ML-r2SCAN with hybrid band edges gives the amorphous Lu₀.₉Mg₀.₁O₁.₄₅/ML WS₂ insulator-semiconductor interface (remark: a learned potential made the glass; this method failed a lab check) a ΔEc (Lu₀.₉Mg₀.₁O₁.₄₅ relative to WS₂) of 2.82 eV.
ML-r2SCAN+rVV10 gives the Re(0001)/V-terminated cubic perovskite-structured SrVO₃(001) interface (remark: this method failed a lab check) an ideal work of separation of 2.50 J/m2.
ML-r2SCAN with HSE06's shift gives amorphous Zr54La23Hf23 oxide (remark: a learned potential made the glass; this method failed a lab check) a predicted Tauc gap of 5.22 eV.
ML-r2SCAN predicts that the (011̄1) surface of BaGa₂C₂ (barium gallium carbide) (space group P3̄m1, trigonal) has an ionization potential of 2.58 eV.
ML-r2SCAN gives YLuB₂O₆ (space group P1̄, triclinic) an optical permittivity ε_opt of 3.31.
ML-r2SCAN+rVV10 gives Al₂₉N₄₀F₃₁ glass (mass density 2.755 g cm⁻³) (remark: a learned potential made the glass) an energy of formation from the elements of -1.63 eV/atom.
ML-r2SCAN+rVV10 gives Sn4PoBr6 (space group Imm2) an effective mass of a hole (m*h) of 0.57 m_0.
ML-r2SCAN+rVV10 gives rhombohedral RbTmS₂(0001) on hexagonal Mg(0001) (remark: this method failed a lab check) an ideal work of separation of 0.17 J/m2.
ML-r2SCAN gives Mo4CuSi (space group I422) a predicted E_gap of 0.00 eV.
ML-r2SCAN predicts that ZrTiNb intermetallic (space group Imma, orthorhombic) has a formation energy from the elements of 0.07 eV/atom.
ML-r2SCAN+rVV10 gives the KC₃H₃O₃ bilayer (remark: this method failed a lab check) a W_sep of 0.223 J/m2.
ML-r2SCAN+rVV10 predicts that Hf₀.₆₇Si₀.₂₉B₀.₀₄O₁.₆₄₄N₀.₂₂₄ glass (remark: a learned potential made the glass) has a mass per unit volume of 7.29 g/cm³.
ML-r2SCAN+rVV10 gives Y₂NiZn₇ intermetallic (space group P4̄m2, tetragonal) a G of 22.3 GPa.
ML-r2SCAN+rVV10 with HSE06 band edges gives Cu₃Au(111)/ML MoS₂ (remark: this method failed a lab check) an n-type Schottky barrier of 0.50 eV.
an ML model of the study of a defect (r2SCAN+rVV10, against HSE06's band edges) gives the Clᵢ defect in GaInCuAgTe₄ (space group I4̄, tetragonal) (remark: further charges may be stable) a defect formation energy E_f (EF at midgap, most favorable chemical potentials) of 2.06 eV.
ML-r2SCAN gives HfNbAl₂ intermetallic (space group Amm2, orthorhombic) a formation energy from the elements of -0.39 eV/atom.
ML-r2SCAN+rVV10 with HSE06 band edges predicts that CuPd(110) on LaPO4(010) (monazite structure) has an n-type Schottky barrier of 3.98 eV.
ML-r2SCAN+rVV10 with HSE06 band edges gives Co(0001) on HfO2(001) (tetragonal zirconia structure) an n-type Schottky barrier of 1.94 eV.
ML-r2SCAN with HSE06's shift gives 70.5Ta₂O₅·21.4SiO₂·8Al₂O₃ glass (remark: a learned potential made the glass; this method failed a lab check) a predicted Tauc gap of 4.79 eV.
ML-HSE06 predicts that the Nb(Sn) defect in SnTl₂Cl₅F (space group I4mm, tetragonal) (remark: further charges may be stable) has a trap level Et − Ev (+1/0) of 2.27 eV.
ML-r2SCAN+rVV10 gives Y₃KO₄F₂ (space group P3̄m1, trigonal) an effective mass of a hole (m*h) of 2.52 m_0.
ML-r2SCAN+rVV10 with HSE06 band edges gives cubic FeNi₃(110) on top of monoclinic HgCdO₂(100) (remark: this method failed a lab check) an n-type Schottky barrier of 0.08 eV.
ML-r2SCAN+rVV10 gives the HfCu₂S₄ bilayer (remark: this method failed a lab check) a W_sep of 0.353 J/m2.
ML-r2SCAN+rVV10 predicts that the (110) surface of AgLaTe₄ (silver lanthanum telluride) (space group P4/nbm, tetragonal) has an ionization potential of 4.85 eV.
ML-r2SCAN+rVV10 predicts that Mo₆BiAg₃In₂Se₁₀ (space group C2/m, monoclinic) has a formation energy from the elements of -0.45 eV/atom.
ML-r2SCAN predicts that an amorphous SiO₂/HfO₂ stack with an oxide layer whose cations are 75% scandium and 25% calcium (remark: a learned potential made the glass; this method failed a lab check; the HfO2 is largely crystalline) has a threshold-voltage change (ΔVTH) of -0.333 V.
ML-HSE06 predicts that the W(Zr) defect in Ba₆SrZrB₆O₁₈ (space group R3̄, rhombohedral) (remark: further charges may be stable) has a trap level Et − Ev (+1/0) of 3.25 eV.
ML-r2SCAN with hybrid band edges gives the amorphous Al₀.₈Er₀.₂O₁.₅/4H-SiC insulator-semiconductor interface (remark: a learned potential made the glass; this method failed a lab check; 4f levels left out) a ΔEc (Al₀.₈Er₀.₂O₁.₅ relative to 4H-SiC) of 0.90 eV.
ML-r2SCAN gives the (010) surface of CsTlHg2S4 (space group I222) an ionization potential of 6.17 eV.
ML-GW (G0W0 from HSE06) predicts that HgCs₉Sb₈Cl₇ (space group P4̄2m, tetragonal) has a predicted E_gap of 2.25 eV.
ML-r2SCAN predicts that Li₁₂LaGdAs₆ (lithium lanthanum gadolinium arsenide) (space group P2₁2₁2, orthorhombic) has a G of 36.1 GPa.
ML-r2SCAN gives La5Ru2In (space group I4/mcm) an incompressibility of 48.3 GPa.